Crystal; Theory; Remark; Result
PrOI(001) [P4/nmm]/Rb2PtS2(001) [Immm] heterojunction; ML-r2SCAN+rVV10 with HSE06 band edges; 4f levels left out; conduction band discontinuity ΔEc (positive if higher in PrOI) -1.48 eV
LaNbO4(22-1) [C2/c]/PrOCl(001) [P4/nmm] heterojunction; ML-r2SCAN+rVV10 with HSE06 band edges; 4f levels left out; conduction band discontinuity ΔEc (positive if higher in LaNbO4) -0.72 eV
HfO2(111) [Fm-3m]/Cs2S(001) [Pnma] heterojunction; ML-r2SCAN+rVV10 with HSE06 band edges; -; conduction band discontinuity ΔEc (positive if higher in HfO2) -0.80 eV
CaB2O4(001) [Pbcn]/Al2O3(01-12) [R-3c] heterojunction, coincidence cell 2; ML-r2SCAN+rVV10 with HSE06 band edges; -; conduction band discontinuity ΔEc (positive if higher in CaB2O4) -1.39 eV
ZnO(11-20) [P6_3mc]/Si(110) [Fd-3m] heterojunction; ML-r2SCAN+rVV10 with HSE06 band edges; -; conduction band discontinuity ΔEc (positive if higher in ZnO) -0.75 eV
NdSF(001) [P4/nmm]/Pb2O3(10-1) [P2_1/c] heterojunction; ML-r2SCAN+rVV10 with HSE06 band edges; 4f levels left out; conduction band discontinuity ΔEc (positive if higher in NdSF) 0.32 eV
Pnma TcP3(100) on Pm-3m BaSnO3(100), fit 2; ML-r2SCAN+rVV10 with HSE06 band edges; -; conduction band discontinuity ΔEc (positive if higher in TcP3) 0.72 eV
HfO2(10-1) [P2_1/c]/Ag2GeS3(110) [Cmc2_1] heterojunction, coincidence cell 2; ML-r2SCAN+rVV10 with HSE06 band edges; -; conduction band discontinuity ΔEc (positive if higher in HfO2) 1.82 eV
HgCdTe2(100) [P-4m2] [zincblende (110)]/ZnS(0001)A [P6_3mc] [4H polytype] heterojunction, coincidence cell 2; ML-r2SCAN+rVV10 with HSE06 band edges; -; conduction band discontinuity ΔEc (positive if higher in HgCdTe2) -1.62 eV
BaMgF4(010) [Cmc2_1]/SiO2(01-11) [P3_221] heterojunction; ML-r2SCAN+rVV10 with HSE06 band edges; -; conduction band discontinuity ΔEc (positive if higher in BaMgF4) 0.41 eV
BP(110) [F-43m]/RbDyO2(10-14) [R-3m] heterojunction; ML-r2SCAN+rVV10 with HSE06 band edges; 4f levels left out; conduction band discontinuity ΔEc (positive if higher in BP) -2.06 eV
SrZnF4(001) [I4_1/a]/GeSb2Te4(0001) [R-3m] heterojunction; ML-r2SCAN+rVV10 with HSE06 band edges; -; conduction band discontinuity ΔEc (positive if higher in SrZnF4) 2.14 eV